Estimated by a model fitted to DFT

yttrium tetraboride (100) [P4/mbm]/indium bismuthide (001) [P4/nmm]; ML-r²SCAN+rVV10; work of separation W_sep 1.37 J/m2
Zr3Te (110) [I-4]/mercuric fluoride (100) [Fm-3m]; ML-r²SCAN+rVV10 (remark: this method failed a lab check: work of separation); work of separation W_sep 6.11 J/m2
P3221 SiO2(10-11) on R-3m LiCoO2(0001); ML-r²SCAN+rVV10; work of separation W_sep 1.17 J/m2
NdZn (110) [Pm-3m]/TiGa3 (112) [I4/mmm]; ML-r²SCAN+rVV10; work of separation W_sep 2.4 J/m2